ML-r2SCAN+rVV10 with HSE06 band edges predicts that CuPd(110) in contact with ThO$_{2}$(111) (fluorite type) has an n-type barrier height of 2.87 eV. ML-r2SCAN+rVV10 with HSE06 band edges gives Rh(001) on SiC(11−20) (4H structure) an n-type barrier height of 1.79 eV. ML-r2SCAN+rVV10 with HSE06 band edges gives Pb(111) in contact with LiAlO$_{2}$(100) (γ-LiAlO2 type) an n-type barrier height of 2.32 eV. ML-r2SCAN+rVV10 with HSE06 band edges gives Bi(0001) in contact with Mg-terminated KMgF$_{3}$(001) (cubic perovskite type) an n-type barrier height of 4.97 eV. ML-r2SCAN+rVV10 with HSE06 band edges predicts that Cd(0001) in contact with KBr(110) (rock salt type) has an n-type barrier height of 2.27 eV. ML-r2SCAN+rVV10 with HSE06 band edges predicts that NiAl(110) in contact with TiO$_{2}$(101) (rutile structure) has an n-type barrier height of 0.39 eV. ML-r2SCAN+rVV10 with HSE06 band edges predicts that CuPd(110) in contact with Sb$_{2}$O$_{3}$(100) (valentinite type) has an n-type barrier height of 1.40 eV. ML-r2SCAN+rVV10 with HSE06 band edges gives Cu(001) in contact with SiO$_{2}$(0001) (quartz structure) an n-type barrier height of 2.31 eV. ML-r2SCAN+rVV10 with HSE06 band edges predicts that Ca(001) on YVO4(100) (zircon structure) has an n-type barrier height of 0.15 eV. ML-r2SCAN+rVV10 with HSE06 band edges predicts that Au(001) on BaWO4(101) (scheelite structure) has an n-type barrier height of 3.65 eV. ML-r2SCAN+rVV10 with HSE06 band edges predicts that CuAu(101) on SrF2(110) (fluorite structure) has an n-type barrier height of 4.39 eV. ML-r2SCAN+rVV10 with HSE06 band edges gives Pd(111) in contact with GeO$_{2}$(101) (rutile structure) an n-type barrier height of 1.00 eV. ML-r2SCAN+rVV10 with HSE06 band edges gives Rh(001) in contact with ZrO$_{2}$(111) (baddeleyite structure) an n-type barrier height of 1.86 eV. ML-r2SCAN+rVV10 with HSE06 band edges gives TiAl(101) in contact with Na$_{2}$O(110) (antifluorite type) an n-type barrier height of 0.00 eV. ML-r2SCAN+rVV10 with HSE06 band edges gives Ag(001) in contact with TiO2-terminated SrTiO$_{3}$(001) (cubic perovskite type) an n-type barrier height of 0.20 eV. ML-r2SCAN+rVV10 with HSE06 band edges gives Al(111) on ZrO2(100) (polar orthorhombic hafnia structure) an n-type barrier height of 1.12 eV.